ML estimates for real and hypothetical materials (not first-principles results)

[ML-r²SCAN+rVV10 with HSE06 band edges] Hf (0001)–NaCl (110) interface: Schottky barrier to the conduction band = 1.52 eV
[ML-r²SCAN+rVV10 with HSE06 band edges] Pt3Sn (111)–TeO2 (101) interface: Schottky barrier to the conduction band = 1.89 eV
[ML-r²SCAN+rVV10 with HSE06 band edges] V (110)–GaPO4 (01−12) interface: Schottky barrier to the conduction band = 2.31 eV
[ML-r²SCAN+rVV10 with HSE06 band edges] Co (0001)–Pb-terminated PbTiO3 (100) interface: Schottky barrier to the conduction band = 1.08 eV
[ML-r²SCAN+rVV10 with HSE06 band edges] Zn (0001)–KBr (110) interface: Schottky barrier to the conduction band = 2.50 eV
[ML-r²SCAN+rVV10 with HSE06 band edges] Ti (0001)–LaOBr (001) interface: Schottky barrier to the conduction band = 1.08 eV
[ML-r²SCAN+rVV10 with HSE06 band edges] Fe (110)–InTaO4 (010) interface: Schottky barrier to the conduction band = 1.44 eV
[ML-r²SCAN+rVV10 with HSE06 band edges] Ni (001)–CaZrO3 (001) interface: Schottky barrier to the conduction band = 1.85 eV
[ML-r²SCAN+rVV10 with HSE06 band edges] Re (0001)–MgGa2O4 (001) interface: Schottky barrier to the conduction band = 1.51 eV
[ML-r²SCAN+rVV10 with HSE06 band edges] Co (0001)–Zr-terminated SrZrO3 (101) interface: Schottky barrier to the conduction band = 2.15 eV
[ML-r²SCAN+rVV10 with HSE06 band edges] Re(0001) on YAlO3(100) (orthorhombic perovskite structure): Schottky barrier to the conduction band = 3.21 eV
[ML-r²SCAN+rVV10 with HSE06 band edges] Ni(111) on LaInO3(001) (orthorhombic perovskite structure): Schottky barrier to the conduction band = 1.58 eV
[ML-r²SCAN+rVV10 with HSE06 band edges] RuAl (110)–Sc2Si2O7 (110) interface: Schottky barrier to the conduction band = 1.99 eV
[ML-r²SCAN+rVV10 with HSE06 band edges] RuAl(110) on Y2Si2O7(111) (thortveitite structure): Schottky barrier to the conduction band = 2.41 eV
[ML-r²SCAN+rVV10 with HSE06 band edges] Ni (001)–LaOBr (001) interface: Schottky barrier to the conduction band = 1.42 eV
[ML-r²SCAN+rVV10 with HSE06 band edges] CuZn(110) on SrF2(110) (fluorite structure): Schottky barrier to the conduction band = 3.88 eV
[ML-r²SCAN+rVV10 with HSE06 band edges] Cd(0001) on BaWO4(101) (scheelite structure): Schottky barrier to the conduction band = 2.48 eV
[ML-r²SCAN+rVV10 with HSE06 band edges] Nb (110)–AlPO4 (10−12) interface: Schottky barrier to the conduction band = 2.69 eV
[ML-r²SCAN+rVV10 with HSE06 band edges] Co (0001)–Li2O (111) interface: Schottky barrier to the conduction band = 5.21 eV
[ML-r²SCAN+rVV10 with HSE06 band edges] Ga(010) on MgTiO3(10−14) (ilmenite structure): Schottky barrier to the conduction band = 1.05 eV
[ML-r²SCAN+rVV10 with HSE06 band edges] Mo (110)–zinc blende-type BN (110) interface: Schottky barrier to the conduction band = 3.23 eV
[ML-r²SCAN+rVV10 with HSE06 band edges] Cu (111)–BeO (10−10) interface: Schottky barrier to the conduction band = 5.34 eV
[ML-r²SCAN+rVV10 with HSE06 band edges] Sb (0001)–BeAl2O4 (100) interface: Schottky barrier to the conduction band = 5.38 eV
[ML-r²SCAN+rVV10 with HSE06 band edges] Ca(111) on TiO2-ended SrTiO3(001) (cubic perovskite structure): Schottky barrier to the conduction band = -0.13 eV